Y2CoInC (P4/mmm, No. 123), Co/In site exchange, charge: 0 / ML-r²SCAN / site-exchange energy for two neighboring atoms 2.4 eV
Ti3Cu4In (P4/mmm, No. 123) / ML-r²SCAN / formation energy -0.1 eV/atom
LuMn2SiN (Cmcm, No. 63), Mn/Si site exchange, charge: 0 / ML-r²SCAN / site-exchange energy for two neighboring atoms 2.6 eV
Sr2MgSi6O6N6 (R-3), (0001) surface, from the bulk band edges / ML-HSE / IP 4.9 eV
interface between largely disordered PdTa and amorphous ZrO2, with 7 O/nm² at the interface / ML-r²SCAN (remark: a learned potential made the glass) / work of separation with slabs frozen at the interface geometry 3.3 J/m²
interface between Cu3Ni and amorphous HfO2 / ML-r²SCAN (remark: a learned potential made the glass) / work of separation with slabs frozen at the interface geometry 1.4 J/m²
Bi(0001) on top of polar orthorhombic hafnia-structured ZrO2(110) / ML-r2SCAN+rVV10 with HSE06 band edges / n-SBH 2.6 eV
Ni3WO6 (R-3) / ML-r2SCAN+U and HSE06 / ε(0) 18
non-crystalline 86Ta2O5–14Ga2O3 (mol%) / ML-r2SCAN+rVV10 (remark: a learned potential made the glass) / mass density 7.2 g cm⁻³
Y2ScO4I (Amm2) / ML-r²SCAN / r2SCAN-calculated ε_inf 4.3
Hf5Ga3 contact to AlAs(001) / ML-r2SCAN with HSE06 band edges (remark: this method failed a lab check) / n-SBH 0.7 eV
Ba3MgPa2O9 (P-3m1) / ML-HSE / estimated bandgap energy 5.1 eV
TaC(100)/1L-ZrNCl contact / ML-r2SCAN+rVV10 with HSE06 band edges (remark: this method failed a lab check) / n-SBH 0.0 eV
Ca4Y6Ga12Ni15Pt3 (P-4m2, No. 115) / ML-optB86b-vdW / formation energy -0.6 eV/atom
Ti3TaC4 (I4/mmm) / ML-r²SCAN / bare plasma frequency ω_pl 5.2 eV
Al (aluminum) (Cmce, No. 64), (011)-oriented surface / ML-r2SCAN+D4 / γ_surf 1.0 J/m²
Na2La2BiZr2O10 (I4/mmm) / ML-r²SCAN / bulk modulus B_0 120 GPa
Ca5Ga6O14 (Cmc2_1, No. 36), point defect v_Ga / ML-r2SCAN with HSE06 band edges (remark: further charges may be stable) / (+/0) donor level above the valence band 1.5 eV
Hf2Re4Si5 (Ibam) / ML-r²SCAN / bulk modulus B_0 231 GPa
Ca3Ti2O7 (I4/mmm, No. 139), point defect Te_O / ML-r2SCAN with HSE06 band edges (remark: further charges may be stable) / (0/-) acceptor level above the valence band 3.0 eV
Sn7Ga3N2 (Cmmm, No. 65) / ML-r²SCAN / bare plasma frequency ω_pl 4.6 eV
junction between GaSb and In0.375Al0.5Ga0.125As, pseudomorphic on In0.75Al0.25As(001) / ML-HSE06 + SOC (remark: this method failed a lab check) / conduction band offset E_c(In0.375Al0.5Ga0.125As) − E_c(GaSb) -0.4 eV
KLiTl2O2 (Cm) / ML-HSE / estimated bandgap energy 2.1 eV
PdSi contact to GaN(000-1) / ML-r2SCAN with HSE06 band edges (remark: this method failed a lab check) / n-SBH 0.8 eV